non-crystalline Ca0.42Ni0.31B0.18W0.09 was studied in ML-DFT-r2SCAN (remark: a learned potential made the glass), where its formation energy equals 0.01 eV/atom.
Si0.87Ti0.13Ox glass was studied in ML-r²SCAN+rVV10 (remark: a learned potential made the glass), where its formation energy equals -3.01 eV/atom.
Bi0.55Ta0.45O1.95 glass was studied in ML-r²SCAN+rVV10 (remark: a learned potential made the glass), where its formation energy equals -2.26 eV/atom.
Se0.36Ge0.31Sn0.17S0.16 glass was studied in ML-r²SCAN+rVV10 (remark: a learned potential made the glass), where its formation energy equals -0.22 eV/atom.
non-crystalline Nb–La–Ta–O (14.2 at.% Nb, 10.1 at.% La, 7.2 at.% Ta and 68.6 at.% O) was studied in ML-r²SCAN+rVV10 (remark: a learned potential made the glass), where its formation energy equals -3.23 eV/atom.
Within ML-DFT-r2SCAN, non-crystalline Fe0.55Co0.27B0.18 (remark: a learned potential made the glass) is found to have a formation energy of 0.02 eV/atom.
Within ML-r²SCAN+rVV10, non-crystalline Na0.61Ge0.25Zr0.14 (mass density 2.219 g cm⁻³) (remark: a learned potential made the glass) is found to have a formation energy of -0.02 eV/atom.
amorphous Sn35Zn27In22Ga16 oxide was studied in ML-r²SCAN+rVV10 (remark: a learned potential made the glass), where its formation energy equals -1.76 eV/atom.
Within ML-r²SCAN+rVV10, hafnium strontium oxynitride glass (Hf0.7Sr0.3O1.551N0.099) (remark: a learned potential made the glass) is found to have a formation energy of -3.51 eV/atom.
Within ML-r²SCAN+rVV10, amorphous In76Ba13Ge11 oxide (remark: a learned potential made the glass) is found to have a formation energy of -1.92 eV/atom.
boron calcium oxynitride glass (B0.74Ca0.26O0.671N0.466) was studied in ML-r²SCAN+rVV10 (remark: a learned potential made the glass), where its formation energy equals -2.06 eV/atom.
Within ML-r²SCAN+rVV10, gallium indium zinc oxide glass (In/(Ga+In+Zn) = 0.17, Zn/(Ga+In+Zn) = 0.04) (remark: a learned potential made the glass) is found to have a formation energy of -1.95 eV/atom.
Within ML-r²SCAN+rVV10, Mg0.5La0.36Y0.14O1.25 glass (remark: a learned potential made the glass) is found to have a formation energy of -3.29 eV/atom.
hafnium zirconium aluminum oxynitride glass (Hf0.44Zr0.41Al0.15O0.789N0.758) was studied in ML-r²SCAN+rVV10 (remark: a learned potential made the glass), where its formation energy equals -2.62 eV/atom.
Within ML-r²SCAN+rVV10, amorphous Ni52La39Hf9 oxide (remark: a learned potential made the glass) is found to have a formation energy of -2.79 eV/atom.
amorphous Al57Te43 oxide was studied in ML-r²SCAN+rVV10 (remark: a learned potential made the glass), where its formation energy equals -2.20 eV/atom.